Rough figures, taken from calculations and perturbed at random.

For Be on Ga's site next to Be on Ga's site in zinc-blende GaAs (F-43m), approximate HSE06 gives the pairing energy (positive = bound) for neutral pair from neutral constituents as -0.07 eV.
In the case of sulfur at a substitutional site next to zinc at a substitutional site (S_{Si}–Zn_{Si}) in c-silicon, the pairing energy (positive = bound) for neutral pair from neutral constituents from approximate HSE06 is about 3.0 eV.
Estimated pairing energy (positive = bound) for neutral pair from neutral constituents for Ge on La's site next to Hf on La's site in hexagonal La2O3 (P-3m1) (remark: the host may rearrange around Ge_La–Hf_La(0); a level of Hf_La(0) may be missing) (approximate HSE06): about 2.61 eV.
Result for In on Hf's site next to Zr on Hf's site in monoclinic HfO2 (P21/c), approximate HSE06 level, pairing energy (positive = bound) for neutral pair from neutral constituents: 0.9 eV.
According to approximate HSE06, the pairing energy (positive = bound) for neutral pair from neutral constituents for Al on Mg's site next to Ga on Mg's site in MgO (Fm-3m) equals about 1.1 eV.
The pairing energy (positive = bound) for neutral pair from neutral constituents for substitutional lanthanum on the aluminum site next to a copper interstitial (La_{Al}–Cu_{i}) in α-aluminium oxide (R-3c), according to approximate HSE06, is about 0.71 eV.
In the approximate HSE06 description of substitutional carbon on the oxygen site next to substitutional chlorine on the oxygen site (C_{O}–Cl_{O}) in monoclinic gallia, the pairing energy (positive = bound) for neutral pair from neutral constituents is about 0.3 eV.
The approximate HSE06 pairing energy (positive = bound) for neutral pair from neutral constituents for substitutional beryllium on the gallium site next to substitutional zinc on the gallium site (Be_{Ga}–Zn_{Ga}) in CuAu-I ordered In0.5Ga0.5As (alloy in an ordered configuration) is -0.1 eV.
The approximate HSE06 number for the pairing energy (positive = bound) for neutral pair from neutral constituents of nitrogen at a substitutional site next to a fluorine interstitial (N_{Ge}–F_{i}) in diamond-cubic germanium (Fd-3m) is 1.4 eV.
